A fitted model's guesses for materials that may not exist.

ML-r²SCAN run on Pd4Ca4Si3(110) (No. 15) finished: work function = 2.71 eV
ML-HSE06 + spin-orbit coupling run on InAlAs (In fraction 0.875)/CdSSe (Se fraction 0.5625) heterojunction, pseudomorphic on InAs0.3125Sb0.6875(110) (remark: this method failed a lab check) finished: conduction band offset (CdS0.4375Se0.5625 relative to In0.875Al0.125As) = 0.33 eV
ML-r2SCAN+rVV10 with HSE06 band edges run on R-3m Sr2NBr(10-14) on Fm-3m CaTe(100) finished: valence band offset (Sr2NBr relative to CaTe) = -0.28 eV
ML-r2SCAN+rVV10 run on BaZrF6 (Cmme), (100) surface, from the bulk band edges finished: ionization potential (IP) = 8.89 eV
ML-HSE06 run on delta-yttrium disilicate(210) (No. 62), from the bulk band edges finished: ionization potential (IP) = 8.33 eV
ML-r2SCAN+rVV10 run on KCs2P (No. 194), neutral V_Cs center, Cs-rich growth conditions finished: formation energy E_f = 1.05 eV
ML-r2SCAN+rVV10 run on Ru(0001)–MoB(112) interface (remark: this method failed a lab check) finished: work of separation = 4.97 J m⁻²
ML-r²SCAN run on V2As (No. 64) finished: bulk resistivity at room temperature = 74 μΩ·cm